1. TaO5P (P4/nmm): ML-hybrid DFT (HSE06) ε(0) 12